These calculated values have been blurred a little, so none is exact

Within approximate HSE06 hybrid DFT, a defect pair of Ca on the Al site and the Al vacancy (Ca_{Al}–V_{Al}) in sapphire (alumina) (remark: Ca_Al–v_Al(+3) can rearrange into a lower defect; the host may rearrange around Ca_Al–v_Al(+3); Ca_Al–v_Al can rearrange into a lower defect; v_Al(+2) can rearrange into a lower defect; the host may rearrange around v_Al(+2); v_Al can rearrange into a lower defect) is found to have a binding energy of the complex (positive means attraction) for Ca_{Al}^{•} + V_{Al}^{••} ⇌ (Ca_{Al}–V_{Al})^{•••} of 0.8 eV.

A defect pair of Lu on the Hf site and Ti on the Hf site (Lu_{Hf}–Ti_{Hf}) in monoclinic hafnium oxide was studied in approximate HSE06 hybrid DFT, where its binding energy of the complex (positive means attraction) for Lu_{Hf}′ + Ti_{Hf}′′ ⇌ (Lu_{Hf}–Ti_{Hf})′′′ equals -0.25 eV.

Within approximate HSE06 hybrid DFT, a defect pair of Al on the Si site and Al on the Si site (Al_{Si}–Al_{Si}) in β-silicon nitride is found to have a binding energy of the complex (positive means attraction) for Al_{Si}′ + Al_{Si}′ ⇌ (Al_{Si}–Al_{Si})′′ of -0.81 eV.

A defect pair of Sb on a lattice site and Te on a lattice site (Sb_{Si}–Te_{Si}) in silicon-I was studied in approximate HSE06 hybrid DFT, where its binding energy of the complex (positive means attraction) for Sb_{Si}^{•} + Te_{Si}^{×} ⇌ (Sb_{Si}–Te_{Si})^{•} equals 0.56 eV.

Within approximate HSE06 hybrid DFT, a defect pair of Zn on the Al site and the Al vacancy (Zn_{Al}–V_{Al}) in wurtzite aluminum nitride (P63mc) (remark: Zn_Al–v_Al can rearrange into a lower defect; v_Al can rearrange into a lower defect) is found to have a binding energy of the complex (positive means attraction) for neutral pair from neutral constituents of 0.52 eV.

Within approximate HSE06 hybrid DFT, a defect pair of La on the Zr site and Sc on the Hf site (La_{Zr}–Sc_{Hf}) in HfZrO4 (HZO) (Pc) (ordered alloy structure) (remark: the host may rearrange around La_Zr–Sc_Hf(+1); the host may rearrange around La_Zr(+1)) is found to have a binding energy of the complex (positive means attraction) for La_{Zr}^{•} + Sc_{Hf}^{×} ⇌ (La_{Zr}–Sc_{Hf})^{•} of 1.25 eV.